Estimated by a model fitted to DFT

Task: estimate the ML-predicted HSE06 result for a nearest-neighbor pair of magnesium substituting for germanium and substitutional gallium on the germanium sublattice in diamond-cubic Ge in Fd-3m.
Answer: association energy for Ga_Ge(-1) + Mg_Ge(-2) + 3 h⁺ → Ga_Ge–Mg_Ge(0) -0.08 eV

Q: What does estimated HSE06 give for a tin atom occupying a hafnium site next to an extra, interstitial manganese atom in polar orthorhombic HfO2?
A: The pair binding energy at total charge +4 is 0.3 eV.

Q: What does ML-predicted HSE06 give for Lu on the Mo sublattice as a nearest neighbour of a vacancy left by a missing S atom in bulk 2H-MoS2?
A: The binding energy (positive if they attract) (Lu_Mo(-1) + v_S(-1) → Lu_Mo–v_S(-2)) is -0.2 eV.

Q: What does surrogate HSE06 give for the Mg_Al-Ta_Al pair in wurtzite AlN?
A: The complex binding energy, Mg_Al(-1) + Ta_Al(+1) → Mg_Al–Ta_Al(0) is 0.66 eV.

Q: What does estimated HSE06 give for the As_Si-Na_i complex in zinc-blende SiGe in F-43m (an ordered alloy)?
A: The binding energy (Fermi level at mid-gap) is -0.34 eV.

Q: What does surrogate HSE06 give for the F_O-Sn_Ge complex in α-quartz GeO2?
A: The binding energy (positive if they attract) (between neutral defects) is 0.88 eV.

Q: What does ML-estimated HSE06 give for the nearest-neighbour pair of Li substituting for Y and Hf on the Y sublattice in cubic Y2O3 in Ia-3?
A: The binding energy when E_F lies at mid-gap is 0.71 eV.

Task: estimate the surrogate HSE06 result for a lithium atom occupying a zinc site paired with strontium in place of one zinc atom in zinc-blende ZnS.
Answer: binding energy (positive if they attract) (between neutral defects) 0.24 eV